Approximate values: calculated results with some random noise added.

The value we adopt for the approximate DFT-r2SCAN energy barrier for three-dimensional migration of interstitial Cr diffusion in AlAs (aluminium arsenide) (1+ charge state, unpaired electrons: 5) is about 0.75 eV.
Note that the approximate DFT-r2SCAN energy barrier for three-dimensional migration for interstitial Ru diffusion in BN (boron nitride) (F-43m, zinc-blende, 2+ charge state) is 3.5 eV.
According to approximate DFT-r2SCAN, the energy barrier for three-dimensional migration for interstitial Co diffusion in SrTiO3 (strontium titanium oxide) (I4/mcm, tetragonal, 2+ charge state, unpaired electrons: 1) (remark: The search reached its limit of time before it had tried every likely hop, so a lower path is likelier than usual; If the spin changes on the way, to 3 unpaired electrons, the barrier in r2SCAN could be as low as 1.56 eV; If the spin changes on the way, to 3 unpaired electrons, the barrier in HSE06 could be as low as 1.48 eV) equals 1.54 eV.
Approximate DFT-r2SCAN energy barrier for three-dimensional migration for interstitial Ag diffusion in C (carbon) (Fd-3m, diamond-cubic, neutral charge state, unpaired electrons: 3) (remark: If the spin changes on the way, to 1 unpaired electrons, the barrier in r2SCAN could be as low as 4.51 eV; If the spin changes on the way, to 1 unpaired electrons, the barrier in HSE06 could be as low as 4.36 eV): about 6.72 eV.
For a system consisting of interstitial Be diffusion in Si (elemental silicon) (2+ charge state) (remark: The lowest form's or the saddle's largest moves, in the smaller cell and then in HSE06, add up to over 0.8 Å, so HSE06's value is less sure), the approximate DFT-r2SCAN energy barrier for three-dimensional migration is 0.3 eV.
The entry for Ca migration by the interstitial mechanism in Ge (Fd-3m, diamond-cubic, charge +2) records the approximate DFT-HSE06 energy barrier for three-dimensional migration as about 1.49 eV.
The migration barrier height along [0 1 0] that approximate DFT-r2SCAN assigns to vacancy-assisted diffusion of substitutional N on O sites in Al2O3 (aluminium oxide) (C2/m, θ-phase, 1+ charge state) is about 2.8 eV.
